Surrogate-model predictions for real and hypothetical materials (not first-principles results).

| Formula | Symmetry | Case | Theory | Specific surface energy [J/m²] |
|---|---|---|---|---|
| AgCd$_{2}$AlSe$_{4}$ | I$\bar{4}$2m | (1 0 1) slab | ML-DFT (r2SCAN) | 0.4 |
| K2ZnSnO4 | I-4 | (101) surface | ML-r2SCAN+rVV10 | 0.7 |
| Mn$_{3}$Sb$_{4}$(N$_{2}$H$_{4}$)$_{2}$(OH)$_{2}$S$_{8}$ | P$\bar{1}$ | (0 1 0) slab | ML-r2SCAN+rVV10 | 0.4 |
| BiAsO$_{3}$ | Pna2$_{1}$ | (0 2 1) slab | ML-DFT (r2SCAN) | 0.3 |